These calculated values have been blurred a little, so none is exact.

Estimated E_seg relative to the bulk for the P-for-Si substitution at plane 1, site 1 (4-fold coordinated by Si) in a-Ti0.33Si0.67-on-Si contact sample 3 (approximate HSE06 (VASP, unrelaxed)): about -0.56 eV.
Here the E_seg relative to the bulk for P for Ge in plane 2 (site 3, with 1 Ge and 3 Si as neighbours) at a contact of amorphous Ti0.33(Si,Ge)0.67 on Si0.5Ge0.5, sample 3 is given by approximate r2SCAN (VASP, unrelaxed, k points: 4) as about -0.93 eV.
Evaluating the E_seg relative to the bulk for the Si/amorphous Ti0.50Si0.50 interface (sample 11) with As in place of Si at site 1 of layer 2 (neighboring atoms: 1 Ti and 4 Si) with approximate r2SCAN (VASP, unrelaxed) gives -0.2 eV.
Method: approximate r2SCAN (VASP, relaxed, k points: 6); property: E_seg relative to the bulk; structure: B for Si in plane 5 (site 2, with 4 Si as neighbours) at a contact of amorphous Ti0.50Si0.50 on Si, sample 20; value: about -0.29 eV.
